Learned estimates of DFT results for materials that may not exist (not first-principles results).

crystal, space group, method, result
hexagonal Au4SiP8, P6_3/m, ML-r2SCAN, predicted gap slope with log volume -0.5 eV
orthorhombic Sr6PtY5, Cmmm, ML-r2SCAN, interband ε2 (2 eV) 10